ML estimates for known or invented materials:

ML-r2SCAN predicts that KHf4Ta5N8Sn2 (space group R-3m) has a bulk modulus of 159 GPa.
ML-HSE06 + SOC gives In0.75Ga0.25As0.6875P0.3125/InGaAs (87.5% In) (substrate: GaSb(001)) (remark: this method failed a lab check) a VBO (In0.75Ga0.25As0.6875P0.3125 − In0.875Ga0.125As) of 0.0 eV.
ML-r2SCAN+rVV10 gives Al2(SeO3)3·6H2O (space group No. 190) a bulk modulus of 37 GPa.
ML-r2SCAN predicts that the Au-Ir-Sn compound Au2IrSn (space group No. 123) has a bulk modulus of 167 GPa.
ML-r2SCAN predicts that a single calcium impurity atom in fcc Cu has a solution energy relative to the elemental solute of 1.5 eV.
ML-HSE06 predicts that rubidium tantalum oxide (RbTa2O5) (space group No. 12) (remark: without LO-TO splitting) has a maximum zone-center phonon frequency (no LO-TO splitting) of 890 cm⁻¹.
ML-r2SCAN+U predicts that Na4SrMn2V2O10 (210) (space group No. 198) (from the bulk band edges) has a valence band maximum below the vacuum level of 4.4 eV.
ML-r2SCAN gives Cs2TlCoTe4 (space group C2221) a ΔE_f of -0.6 eV atom⁻¹.
ML-r2SCAN0 predicts that Y3GaO6 (space group R-3) has an optical dielectric constant of 3.5.
ML-r2SCAN and r2SCAN+rVV10 predicts that Hf9Si14Te43S3 (space group No. 119) has a static ε_r of 12.
ML-r2SCAN gives ZrNb3Sb4 (space group Amm2) a predicted energy band gap of 0.0 eV.
ML-r2SCAN predicts that Na4Ag2SbP (space group No. 38) (temperature: 300) has an isotopically pure average lattice thermal conductivity at 300 K (r2SCAN, BTE) of 1.1 W m⁻¹ K⁻¹.
ML-r2SCAN predicts that the La-Sr-Ag compound LaSr5Ag6 (space group No. 65) has a G-modulus of 15 GPa.
ML-r2SCAN+rVV10 predicts that Rb2Sr9CuSn3I6Cl5 (space group No. 2) has a m_h* of 0.9 m_e.
ML-r2SCAN, quasi-harmonic to first order predicts that ordered HgSe0.5S0.5 (space group No. 12) has a r2SCAN-calculated average linear thermal expansivity at T = 300 K of 18 ppm/°C.
ML-r2SCAN+rVV10 gives KMg4AsP2 (space group No. 61) an electron band mass of 0.4 m_e.
ML-r2SCAN predicts that platinum hafnium sulfide (Pt2HfS6) (space group No. 12) (remark: without LO-TO splitting) has a maximum zone-center phonon frequency (no LO-TO splitting) of 357 cm⁻¹.
ML-r2SCAN+U gives Bi2Cu2O5 (space group Cc) a G-modulus of 34 GPa.
ML-r2SCAN predicts that Ba3Al3Sb5 (space group P-1) has an optical dielectric constant of 10.
ML-r2SCAN+rVV10 with HSE06 band edges gives the RuAl(110)/ML GaTe contact (remark: this method failed a lab check) an n-type Schottky barrier of 0.8 eV.
ML-r2SCAN+rVV10 predicts that Si13H12F3SnS2 (space group No. 4) has a m_h* of 2.1 m_e.
ML-r2SCAN predicts that TaNiGeC (space group No. 155) has a G-modulus of 89 GPa.
ML-r2SCAN+rVV10 with HSE06 band edges predicts that I-4 Ti3Ge(100) on Ia-3 Sc2O3(100) (remark: this method failed a lab check) has an n-type Schottky barrier of 1.0 eV.
ML-r2SCAN gives Y10B30Ir3Rh2 (100) (space group No. 1) a workfunction of 4.0 eV.
ML-r2SCAN with HSE06 band edges predicts that the interface between Hf2Au and CdS(0001) (remark: this method failed a lab check) has an n-type Schottky barrier of -0.2 eV.
ML-r2SCAN+rVV10 predicts that Hg3CdS4 (space group P3121) has a ΔE_f of -0.3 eV atom⁻¹.
ML-r2SCAN on a learned potential's paths predicts that Cr vacancy (V_{Cr}) diffusion in Cr (space group No. 194) (path: the easiest) has a diffusion energy barrier of 1.2 eV.
ML-r2SCAN+rVV10 with HSE06 band edges predicts that Sb replacing Ge in Sc2GeTe4 (space group No. 12) (in the growth regime where the defect forms most readily) (remark: further charges may be stable) has a formation energy (E_F = E_g/2) of 0.3 eV.
ML-r2SCAN+rVV10 with HSE06 band edges predicts that tetragonal ZnGeAs2(101) on a tetragonal AlGaAs2(001) [zincblende (100)] substrate has a VBO (ZnGeAs2 − AlGaAs2) of 0.2 eV.
ML-r2SCAN+rVV10 gives CoAl(110) on Ti-terminated CaTiO3(010) (orthorhombic perovskite type) (remark: this method failed a lab check) an interfacial work of separation of 1.4 J/m².
ML-r2SCAN+D3 predicts that a-SbSeS (atomic ratio Sb:Se:S = 37:54:9) (remark: a learned potential made the glass) has an energy of formation of -0.2 eV atom⁻¹.
ML-r2SCAN gives amorphous Zr59Ba25Si16 oxide (remark: a learned potential made the glass) a low-frequency dielectric constant of 17.